Read every value below as a machine-learned estimate of what the stated method would give, not as a calculation or measurement. Some random noise has been added.

Result for La on the Zn site neighboring a vacant Zn site (LaZn–VZn) in wurtzite ZnO (P6$_{3}$mc), ML-predicted DFT-HSE06 level, binding energy (positive if they attract) (between neutral defects): 2.86 eV.
Method: ML-predicted DFT-HSE06; property: complex binding energy (neutral defects, energy released on pairing); structure: C on Se's site next to interstitial N in 2H-WSe2 (P63/mmc); value: 2.2 eV.
As for the Ca–Fe complex (Ca_Cu–Fe_Cu) in dicopper oxide (Cu₂O) (Pn3̄m), the binding energy Eb (neutral pair from neutral constituents, positive = bound) with ML-predicted DFT-HSE06 comes out at 0.90 eV.
The ML-predicted DFT-HSE06 binding energy (energy cost of separating the pair) for neutral defects for Cd on In's site next to interstitial Au in bixbyite In2O3 (Ia-3) is 2.36 eV.
The value we adopt for the ML-predicted DFT-HSE06 neutral-pair binding energy of an added Cu atom on top of the layer and one Li atom adsorbed on the sheet side by side in single-layer MoS2 is 1.06 eV.
As for a pair made of a vacancy on the oxygen sublattice and tungsten incorporated on the tin sublattice in α-tin monoxide (No. 129), the binding energy for neutral defects (> 0 is attractive) with ML-predicted DFT-HSE06 comes out at 0.50 eV.
The ML-predicted DFT-HSE06 data give the binding energy E_b (> 0 is attractive) for neutral defects for F on As's site next to Hf on B's site in cubic BAs (F-43m) as 3.40 eV.
The ML-predicted DFT-HSE06 binding energy (positive if they attract) (between neutral defects) for Au on Ge's site next to interstitial F in rutile GeO2 (P42/mnm) is about 1.88 eV.
With exchange and correlation described by ML-predicted DFT-HSE06, the pairing energy (energy released on pairing) for neutral pair from neutral constituents for a nearest-neighbor Cl(N)–P(N) pair in alpha-gallium nitride is about 1.18 eV.
Property: binding energy (positive if they attract) (between neutral defects); system: an Ag–Ga defect pair (Ag_i–Ga_Sc) in cubic Sc2O3 (Ia-3); ML-predicted DFT-HSE06 value: 1.7 eV.
The table lists the ML-predicted DFT-HSE06 binding energy (positive if they attract) (between neutral defects) for a Cd dopant on a Zr site next to C at an interstitial site in monoclinic HfZrO4 (Pc, chemically ordered alloy) as 2.1 eV.
Our ML-predicted DFT-HSE06 estimate of the E_bind for neutral defects (isolated defects minus complex) for a defect pair of a Si substitutional on Zn and an Ag substitutional on Zn in B4 zinc oxide is 3.1 eV.
In this work, the binding energy (neutral pair from neutral constituents, positive if bound) for the H_{Se}–Sc_{i} complex in cubic zinc monoselenide at the ML-predicted DFT-HSE06 level is about 2.26 eV.
The pair binding strength (energy by which the neutral pair lies below its separate neutral constituents) that ML-predicted DFT-HSE06 assigns to the first-neighbour pair formed by the Sb-on-W substitution and the F adatom in single-layer WS2 is about 0.9 eV.
